{"compound": "rhombohedral Sc11Zn8Co5Sn2Ge4", "space_group": "R-3m, no. 166", "method": "ML-r²SCAN", "lowest plasmon excitation energy [eV]": 14.8}